Estimated by a model fitted to DFT

| Compound | Space group | System | Method | Remark | Result |
|---|---|---|---|---|---|
| theta-Al2O3 | C2/m, #12 | vanadium interstitial adjacent to the H interstitial | ML-predicted DFT-HSE06 | shallow levels aren't counted | transition level ε(-/0) measured from the VBM 6.06 eV |
| 4H-SiC | - | substitutional tungsten on the carbon sublattice next to a chromium atom at an interstitial site | ML-estimated HSE06 | shallow levels aren't counted | +2/+1 ionization level above the VBM 1.72 eV |
| monoclinic HfO2 | P21/c | nearest-neighbour pair of La substituting for Hf and F substituting for O | surrogate HSE06 | shallow levels aren't counted | location of ε(0/-2) above the valence band edge 5.6 eV |
| α-quartz SiO2 | - | Zn_Si substitution beside Mg in place of one Si atom | ML-HSE06 | shallow levels aren't counted | position of the -1/-2 level above the VBM 3.63 eV |
| w-AlN | - | nearest-neighbor pair of N at an Al site and substitutional Ga on the Al sublattice | ML-HSE06 | shallow levels aren't counted | energy of the -2/-3 transition above the valence band top 4.64 eV |
| monoclinic ZrO2 | P21/c | nearest-neighbour configuration of Al occupying one Zr site and P occupying one Zr site | ML-estimated HSE06 | shallow levels aren't counted | (0/-2) level measured from the valence band maximum 4.33 eV |
| silicon | - | nearest-neighbour configuration of Ga substituting for Si and a single Pd atom replacing Si | surrogate HSE06 | shallow levels aren't counted | ε(0/-1) − E_V 0.78 eV |
| zinc-blende BAs | - | interstitial F next to a H_i interstitial | estimated HSE06 | shallow levels aren't counted | 0/-1 level relative to the VBM 1.54 eV |
| bulk 2H-WSe2 | - | Ga-on-W substitution adjacent to S substituting for Se | ML-HSE06 | shallow levels aren't counted | (0/-1) level measured from the valence band maximum 0.22 eV |
| wurtzite GaN | P63mc | sulfur in place of one nitrogen atom paired with an extra, interstitial chlorine atom | ML-HSE06 | shallow levels aren't counted | ε(+2/+1) referenced to the valence band edge 1.82 eV |
| diamond-cubic Ge | - | complex of interstitial carbon and an extra, interstitial oxygen atom | ML-predicted HSE06 | shallow levels aren't counted | +1/0 charge-state transition energy above the VBM 0.1 eV |
| bixbyite In2O3 | - | nearest-neighbour pair of substitutional B on the In site and C occupying one O site | ML-HSE06 | shallow levels aren't counted | transition level above valence band (+6/+4) 1.44 eV |